compound & theory & remark & Young's modulus [GPa] \\
\hline
amorphous In61Fe39 oxynitride with 62% N & ML-r²SCAN+rVV10 & a learned potential made the glass & 100 \\
amorphous C₇₂H₂₈ (2.240 g/cm3) & ML-r²SCAN+rVV10 & a learned potential made the glass & 259 \\
amorphous Nb64In27Zn9 oxide & ML-r²SCAN+rVV10 & a learned potential made the glass & 81 \\
amorphous ZnO–MgO–Ta₂O₅–In₂O₃ (68.9 mol% ZnO, 20 mol% MgO, 8.9 mol% Ta₂O₅, 2.2 mol% In₂O₃) & ML-r²SCAN+rVV10 & a learned potential made the glass & 100 \\
amorphous S₃₃Sb₂₅Ge₂₃Si₁₉ & ML-r²SCAN+rVV10 & a learned potential made the glass & 33 \\
amorphous Ga₂O₃-Al₂O₃ (molar ratio 87:13) & ML-r²SCAN+rVV10 & a learned potential made the glass & 122 \\
amorphous In77Ag23 oxide & ML-r²SCAN+rVV10 & a learned potential made the glass & 94 \\
amorphous P39Te61 & ML-r²SCAN+rVV10 & a learned potential made the glass & 21 \\
amorphous Bi71Nb20Co6Al3 oxide & ML-r²SCAN+rVV10 & a learned potential made the glass & 51 \\
amorphous TiO₂–HfO₂–BaO (57 mol% TiO₂, 25 mol% HfO₂, 18 mol% BaO) & ML-r²SCAN+rVV10 & a learned potential made the glass & 99 \\
amorphous Al53Si34Fe13 oxynitride with 59% N & ML-r²SCAN+rVV10 & a learned potential made the glass & 189 \\
amorphous SnO₂–SiO₂–ZnO–WO₃ (35 mol% SnO₂, 34 mol% SiO₂, 18 mol% ZnO, 13 mol% WO₃) & ML-r²SCAN+rVV10 & a learned potential made the glass & 77 \\